Surrogate-model predictions

m-HfO2, F interstitial next to a Na interstitial by estimated hybrid DFT (HSE06) (remark: shallow levels aren't counted) => ε(0/+1) − Ev 1.06 eV
4H-SiC (P63mc, No. 186), C-site Cl next to a N interstitial by estimated hybrid DFT (HSE06) (remark: shallow levels aren't counted) => ε(−1/0) − Ev 2.93 eV
alpha-quartz SiO2, Si-site Sb next to a Li interstitial by estimated hybrid DFT (HSE06) (remark: shallow levels aren't counted) => ε(−2/0) − Ev 7.13 eV
monoclinic ZrO2 (P21/c, No. 14), O-site I next to a Ni interstitial by estimated hybrid DFT (HSE06) (remark: shallow levels aren't counted) => ε(+5/+6) − Ev 0.2 eV
diamond cubic Si, Cr interstitial next to a H interstitial by estimated hybrid DFT (HSE06) (remark: shallow levels aren't counted) => ε(0/+1) − Ev 0.24 eV
corundum (Al2O3), Al-site P next to a H interstitial by ML-predicted hybrid DFT (HSE06) (remark: shallow levels aren't counted) => ε(−5/−3) − Ev 7.88 eV